# Properties predicted by machine learning for possibly hypothetical materials

ML-evGW0 run on ZnK4As2 [R-3m] finished: predicted E_g = 2.1 eV
ML-hybrid DFT (HSE06) run on ZrZn3Mg2 [Cmmm] finished: predicted E_g = 0.0 eV
ML-hybrid DFT (HSE06) run on Bi2GdO4Cl [P4/mmm] finished: predicted E_g = 2.4 eV
ML-hybrid DFT (HSE06) run on InMnLa3S7 [P63] finished: predicted E_g = 3.0 eV
ML-HSEsol run on CsSr2Br5 [Cmcm] finished: predicted E_g = 5.5 eV
ML-hybrid DFT (HSE06) run on IrTe3O8 [Ia-3] finished: predicted E_g = 1.4 eV
ML-hybrid DFT (HSE06) run on KMg4(PO4)3 [P-1] finished: predicted E_g = 7.0 eV
ML-hybrid DFT (HSE06) run on SrCaHfTe4 [P4122] finished: predicted E_g = 1.5 eV